Estimated by a model fitted to DFT

Q: What does surrogate r²SCAN+rVV10 give for a V2GaC (0001)/As2Te3 (100) stack (remark: this method failed a lab check: work of separation)?
A: The interface separation energy is 2.89 J/m².

Q: What does surrogate r²SCAN+rVV10 give for I4/mcm Ta2Ni(211) on Fm-3m PbSe(100) (remark: this method failed a lab check: work of separation)?
A: The interface separation energy is 2.4 J/m².

Task: estimate the surrogate r²SCAN+rVV10 result for Pnnm Ti2Se(100) on F-43m GaAs(110) (remark: this method failed a lab check: work of separation).
Answer: interface separation energy 1.91 J/m²

Task: estimate the surrogate r²SCAN+rVV10 result for a Mg2PN3 (100)/La2Pd2O5 (110) stack.
Answer: interface separation energy 1.47 J/m²

Q: What does surrogate r²SCAN+rVV10 give for an YCu5 (10-10)/SrSn (001) stack?
A: The interface separation energy is 1.64 J/m².

Task: estimate the surrogate r²SCAN+rVV10 result for Im-3m Na(110) on Fm-3m NaCl(110) (remark: this method failed a lab check: work of separation).
Answer: interface separation energy 0.25 J/m²

Task: estimate the surrogate r²SCAN+rVV10 result for a Pd2B (010)/SnF4 (001) stack (remark: this method failed a lab check: work of separation).
Answer: interface separation energy 0.54 J/m²

Q: What does surrogate r²SCAN+rVV10 give for a ZrNi3 (0001)/PrHg (111) stack?
A: The interface separation energy is 2.84 J/m².